Every entry in this file is a machine-learned estimate of what the listed functional would return, not a calculated or measured result. Some random noise has been added.

Going by ML-predicted HSE06, the binding energy (neutral pair relative to its separate neutral parts, positive if bound) for zinc-blende GaSb with Pt on the Ga sublattice sitting right next to the Zr interstitial should be 1.6 eV.
Applied to TiN(001) on BaO-ended cubic perovskite-type BaTiO3(001) with 1.3e15 C atoms per square centimetre trapped beneath the film (remark: this method failed a lab check: a work of adhesion's change between two substrates), ML-predicted r2SCAN+rVV10 gives the interfacial work of separation (both surfaces relaxed, impurity retained by the one that binds it more strongly) as about 0.3 J/m2.
The ML-predicted HSE06 value of the pair binding energy (energy of the isolated neutral defects minus that of the neutral pair) for the defect formed when a vacant O site captures one O atom in an interstitial position in monoclinic HfO2 is about 8.00 eV.
At the ML-predicted r2SCAN level, the interface segregation energy for a single Mn interstitial at the plane of contact between Lu3Si5 and Ge(111) (remark: an idealized interface) is about -2.6 eV.
As for Ga at a site normally held by Si placed at the NbPtSi-on-Si(001) interface (remark: an idealized interface), the dopant segregation energy with ML-predicted r2SCAN comes out at about -1.0 eV.
The ML-predicted HSE06 binding energy (energy released when two neutral defects form a neutral pair) for C at an interstitial site directly beside La substituting for Ga in InGaAs2 (P-4m2) is 0.77 eV.
The ML-predicted HSE06 functional places the binding energy (neutral pair relative to its separate neutral parts, positive if bound) for an extra O atom between lattice sites directly beside a single N atom replacing Si in SiGe at 1.2 eV.
For a vacancy whose nearest neighbours include one Si and two Mg in germanium, the ML-predicted HSE06 vacancy-dopant cluster binding energy (amount by which the neutral cluster lies below all its isolated neutral parts) is 2.77 eV.
For interstitial Ag trapped by the Sb2V cluster in Si (Fd-3m), the ML-predicted HSE06 capture energy (drop in energy on adding one neutral interstitial to the neutral cluster) is 3.7 eV.
